Output of a DFT surrogate for possibly hypothetical materials (not simulated directly)

ML-r2SCAN run on Cs3BS3 in P21/m finished: phonon free energy Fph(600 K) = -201 meV atom⁻¹
ML-r2SCAN run on TiW7 in P4/mmm finished: phonon free energy Fph(600 K) = -139 meV atom⁻¹
ML-r2SCAN run on Sr2BiTaO6 in Cmc21 finished: phonon free energy Fph(600 K) = -97 meV atom⁻¹
ML-r2SCAN run on Mg4TeO7 in F-43m finished: phonon free energy Fph(600 K) = -16 meV atom⁻¹
ML-r2SCAN run on Co2MnGa in I4mm finished: phonon free energy Fph(600 K) = -116 meV atom⁻¹
ML-r2SCAN run on LaRu2AsN in Cmcm finished: phonon free energy Fph(600 K) = -127 meV atom⁻¹
ML-r2SCAN run on LaTa3O9 in Pnma finished: phonon free energy Fph(600 K) = -48 meV atom⁻¹
ML-r2SCAN+rVV10 run on Cs2AsBrCl4 in R3m finished: phonon free energy Fph(600 K) = -237 meV atom⁻¹
ML-r2SCAN+U+rVV10 run on Cr3In2Cl8 in C2/m finished: phonon free energy Fph(600 K) = -189 meV atom⁻¹
ML-r2SCAN+rVV10 run on AcTlS3 in P21/m finished: phonon free energy Fph(600 K) = -187 meV atom⁻¹
ML-r2SCAN+rVV10 run on C4Br14F5P2Sc in Ibam finished: phonon free energy Fph(600 K) = -150 meV atom⁻¹
ML-r2SCAN+U run on Sr2CaMn3P3O15 in P4/nmm finished: phonon free energy Fph(600 K) = -28 meV atom⁻¹